Within ML-r2SCAN, LaRu2GeN (Cmcm) is found to have a density of states at the Fermi energy of 0.48 per eV per atom.
Within ML-r2SCAN, AuYGa₂ (Fmm2, #42) is found to have a fraction of incident sunlight absorbed by an opaque specimen of 42 %.
Within ML-r2SCAN, Y₃MnC (Pnnm, #58) is found to have an elastic anisotropy index Aᵁ of 0.25.
Ca2CeBiO6 (P21/m) was studied in ML-r2SCAN+U shifted to the HSE06 gap, where its threshold energy for direct absorption of 10 per micrometer equals 1.9 eV.
SrCoIrAs₂ (I4̄m2, #119) was studied in ML-r2SCAN, where its reflectance (λ = 450 nm) equals 38 %.
Within ML-r2SCAN, SrNiAg₂Ga₄ (R3̄m, #166) is found to have a bandwidth of hyperbolic dispersion of 0.13 eV.
Within ML-r2SCAN, Sc3TiGa2C2 (P3m1) is found to have an imaginary part of the interband dielectric function at 0.5 eV of 20.
SrMo₂O₅ (Cm, #8) was studied in ML-r2SCAN, where its imaginary part of the interband dielectric function at 0.75 eV equals 9.